Throughout this document, values are a machine-learned model's estimates of what the named functional would produce, not calculations or measurements. Some random noise has been added.

Within ML-predicted HSE06, the binding energy (neutral defects, positive = bound) for N on Ge's site next to interstitial H in diamond-cubic Ge (Fd-3m) comes to 2.1 eV.
With the ML-predicted r2SCAN functional, the relaxed work of separation (cost per unit area of detaching the film, with the impurity on the more favourable face) for aluminum(001) on gallium oxide (010) (β-gallia structure) with hydrogen at 2.9 atoms per nm² trapped beneath the film (remark: not checked against measurements) works out to about 1.7 J/m2.
When an interstitial aluminum atom at the interface of silicon(111) with an overlayer of ScNi2Ga (relaxed from COD 1523490) (remark: an idealized interface) is treated with ML-predicted r2SCAN, the segregation energy per atom (most stable interface position minus a position inside the semiconductor) is -2.22 eV.
The ML-predicted HSE06 number for the binding energy (positive if they attract) (between neutral defects) of carbon at the oxygen position next to an iron interstitial defect (C(O)–Fe(i)) in α-quartz GeO2 (P3121) is about 4.4 eV.
The ML-predicted HSE06 result for the neutral-state binding energy of single-layer tungsten diselenide with the W monovacancy sitting right next to an extra oxygen atom on the monolayer is 0.7 eV.
Property: work of separation (relaxed, with the impurity staying on whichever surface gives the lower energy); system: the palladium(111)/molybdenum diboride (10-14) (rhombohedral molybdenum diboride type) boundary decorated with oxygen at an areal density of 8.6 nm^-2 (remark: not checked against measurements); ML-predicted r2SCAN value: about 0.7 J/m2.
Density functional theory with ML-predicted r2SCAN+rVV10 puts the relaxed interfacial work of separation for the ruthenium(0001)/B-terminated vanadium diboride (0001) (aluminium diboride type) interface after the addition of 7.4 atoms of nitrogen per square nanometre (remark: this method has passed no lab check, and failed one on pairs that react) at about 2.6 J/m2.
Method: ML-predicted HSE06; property: pair binding energy (neutral defects, energy cost of separating the pair); structure: a substitutional Pt impurity at the Al site complexed with interstitial Cr in θ-Al₂O₃; value: about 2.8 eV.
Here the work of separation (relaxed, with the impurity staying on whichever surface gives the lower energy) for Al3Sc(111) on iridium oxide (100) (rutile type) with hydrogen impurities at 7.8e14 cm⁻² between them (remark: this method has passed no lab check, and failed one on pairs that react) is given by ML-predicted r2SCAN+rVV10 as 5.0 J/m2.
The table lists the ML-predicted HSE06 binding energy of the complex for neutral pair from neutral constituents (> 0 is attractive) for As on Be's site next to interstitial S in wurtzite BeO (P63mc) as about 5.4 eV.
For palladium(001) bonded to Sr-terminated strontium stannate (010) (orthorhombic perovskite type) with 12.3 titanium atoms per square nanometre in between (remark: this method failed a lab check: a work of adhesion's change between two substrates), ML-predicted r2SCAN+rVV10 gives the interfacial work of separation as 2.4 J/m2.
With ML-predicted HSE06, the association energy (neutral defects, energy cost of separating the pair) for a carbon–strontium defect pair (CF–SrCa) in cubic CaF2 is -0.1 eV.
If ML-predicted HSE06 is used for a hydrogen–tantalum defect pair (H_Ge–Ta_Si) in zinc-blende Si0.5Ge0.5 (F-43m, ordered alloy), the resulting binding energy of the complex (neutral defects, energy released on pairing) is 2.9 eV.
Note on a Bi–Ag defect pair (Bi_{Zr}–Ag_{i}) in baddeleyite (ZrO2): complex binding energy (neutral defects, energy cost of separating the pair) with ML-predicted HSE06 is 1.3 eV.
The predicted binding energy (positive if they attract) (between neutral defects) for the (Ti_{i} + Ga_{Ti}) complex in anatase (titanium dioxide), using ML-predicted HSE06, is 3.4 eV.
Method: ML-predicted HSE06; property: binding energy for neutral defects (energy released on pairing); structure: a complex of La-site In and Fe at an interstitial site in rhombohedral perovskite LaAlO3; value: 2.3 eV.
The binding energy (positive if they attract) (between neutral defects) obtained with ML-predicted HSE06 for interstitial B next to interstitial Zn in diamond cubic Si (Fd-3m) is 1.9 eV.
